Neural-network predictions for real and hypothetical materials

Calculations on RbZnAlF$_{6}$ (No. 62) with ML-r²SCAN+rVV10 shifted to the HSE06 gap yield an optical absorption edge at 1 μm⁻¹ (direct transitions only) of 8.76 eV.
Calculations on CsGaPo$_{2}$ (No. 140) with ML-r²SCAN shifted to the HSE06 gap + spin-orbit coupling yield an optical absorption edge at 1 μm⁻¹ (direct transitions only) of 1.35 eV.
With ML-r²SCAN shifted to the HSE06 gap, we obtain for PtCrSnO$_{6}$ (No. 102) an optical absorption edge at 1 μm⁻¹ (direct transitions only) of 1.44 eV.
Calculations on AlCrCl$_{2}$F (No. 123) with ML-r²SCAN+U shifted to the HSE06 gap yield an optical absorption edge at 1 μm⁻¹ (direct transitions only) of 2.65 eV.
Calculations on Cs$_{16}$Mn$_{2}$Cu$_{3}$P$_{6}$S$_{28}$ (No. 2) with ML-r²SCAN+rVV10 shifted to the HSE06 gap yield an optical absorption edge at 1 μm⁻¹ (direct transitions only) of 2.71 eV.
With ML-r²SCAN+U shifted to the HSE06 gap, we obtain for K$_{2}$Mo$_{2}$O$_{5}$(C$_{2}$O$_{4}$)$_{2}$·2H$_{2}$O (No. 14) an optical absorption edge at 1 μm⁻¹ (direct transitions only) of 4.27 eV.
Calculations on C$_{5}$H$_{6}$NO$_{3}$P (No. 33) with ML-r²SCAN+rVV10 shifted to the HSE06 gap yield an optical absorption edge at 1 μm⁻¹ (direct transitions only) of 4.71 eV.
With ML-r²SCAN+rVV10 shifted to the HSE06 gap, we obtain for Cs$_{4}$Th$_{2}$(P$_{2}$Se$_{6}$)$_{3}$ (No. 2) an optical absorption edge at 1 μm⁻¹ (direct transitions only) of 2.56 eV.
Calculations on Fr2VCl5 (P4/mmm) with ML-r²SCAN+U+rVV10 shifted to the HSE06 gap yield an optical absorption edge at 1 μm⁻¹ (direct transitions only) of 3.86 eV.
Calculations on Ba$_{4}$P$_{2}$Se (No. 141) with ML-r²SCAN+rVV10 shifted to the HSE06 gap yield an optical absorption edge at 1 μm⁻¹ (direct transitions only) of 1.70 eV.
With ML-r²SCAN+U+rVV10 shifted to the HSE06 gap, we obtain for NiCo$_{2}$Mn$_{4}$O$_{12}$ (No. 10) an optical absorption edge at 1 μm⁻¹ (direct transitions only) of 2.96 eV.
Calculations on TlH$_{2}$Br$_{3}$ (No. 15) with ML-r²SCAN shifted to the HSE06 gap yield an optical absorption edge at 1 μm⁻¹ (direct transitions only) of 4.85 eV.
With ML-r²SCAN+U+rVV10 shifted to the HSE06 gap, we obtain for C$_{6}$H$_{12}$MnO$_{14}$As$_{2}$ (No. 2) an optical absorption edge at 1 μm⁻¹ (direct transitions only) of 4.41 eV.
With ML-r²SCAN+rVV10 shifted to the HSE06 gap, we obtain for RbMgAsS4 (Cc) an optical absorption edge at 1 μm⁻¹ (direct transitions only) of 3.48 eV.
With ML-r²SCAN+rVV10 shifted to the HSE06 gap, we obtain for C$_{11}$H$_{11}$BF$_{2}$I$_{3}$Se (No. 2) an optical absorption edge at 1 μm⁻¹ (direct transitions only) of 1.84 eV.
Calculations on BiNiO3 (P21/c) with ML-r²SCAN shifted to the HSE06 gap yield an optical absorption edge at 1 μm⁻¹ (direct transitions only) of 1.68 eV.
With ML-r²SCAN+U shifted to the HSE06 gap, we obtain for CoAlB2O6 (C2/c) an optical absorption edge at 1 μm⁻¹ (direct transitions only) of 3.79 eV.
With ML-r²SCAN shifted to the HSE06 gap + spin-orbit coupling, we obtain for LiBi$_{2}$Cl$_{7}$ (No. 2) an optical absorption edge at 1 μm⁻¹ (direct transitions only) of 3.49 eV.
With ML-r²SCAN shifted to the HSE06 gap, we obtain for Cs$_{6}$KScAg$_{8}$ (No. 47) an optical absorption edge at 1 μm⁻¹ (direct transitions only) of 1.06 eV.
With ML-r²SCAN+rVV10 shifted to the HSE06 gap, we obtain for YAl3Si12As4Se (Pnma) an optical absorption edge at 1 μm⁻¹ (direct transitions only) of 1.75 eV.
With ML-r²SCAN shifted to the HSE06 gap, we obtain for LiSr$_{2}$CuAs$_{2}$ (No. 187) an optical absorption edge at 1 μm⁻¹ (direct transitions only) of 1.37 eV.
Calculations on KNaNpTaO6 (C2/c) with ML-r²SCAN shifted to the HSE06 gap yield an optical absorption edge at 1 μm⁻¹ (direct transitions only) of 3.23 eV.
With ML-r²SCAN shifted to the HSE06 gap, we obtain for RbAgF$_{4}$ (No. 140) an optical absorption edge at 1 μm⁻¹ (direct transitions only) of 4.25 eV.
With ML-r²SCAN shifted to the HSE06 gap, we obtain for SrV$_{2}$O$_{6}$ (No. 31) an optical absorption edge at 1 μm⁻¹ (direct transitions only) of 4.13 eV.
With ML-r²SCAN+rVV10 shifted to the HSE06 gap, we obtain for CH3O7PrSe (P43) an optical absorption edge at 1 μm⁻¹ (direct transitions only) of 6.28 eV.
With ML-r²SCAN+rVV10 shifted to the HSE06 gap, we obtain for MnCd$_{8}$NiTe$_{8}$Se$_{2}$ (No. 3) an optical absorption edge at 1 μm⁻¹ (direct transitions only) of 1.51 eV.
With ML-r²SCAN+rVV10 shifted to the HSE06 gap, we obtain for PbCCl$_{4}$ (No. 14) an optical absorption edge at 1 μm⁻¹ (direct transitions only) of 4.72 eV.
Calculations on K3Nd(AsO4)2 (P21/m) with ML-r²SCAN shifted to the HSE06 gap yield an optical absorption edge at 1 μm⁻¹ (direct transitions only) of 6.39 eV.
With ML-r²SCAN+rVV10 shifted to the HSE06 gap, we obtain for CsNaRuF$_{6}$ (No. 163) an optical absorption edge at 1 μm⁻¹ (direct transitions only) of 3.62 eV.
Calculations on Si4H12Cl4Se2Sn (P21/c) with ML-r²SCAN+rVV10 shifted to the HSE06 gap yield an optical absorption edge at 1 μm⁻¹ (direct transitions only) of 4.40 eV.
With ML-r²SCAN shifted to the HSE06 gap, we obtain for K$_{2}$Hf(NH$_{2}$)$_{6}$ (No. 167) an optical absorption edge at 1 μm⁻¹ (direct transitions only) of 4.71 eV.
Calculations on Sr$_{3}$InP$_{3}$ (No. 62) with ML-r²SCAN+rVV10 shifted to the HSE06 gap yield an optical absorption edge at 1 μm⁻¹ (direct transitions only) of 1.69 eV.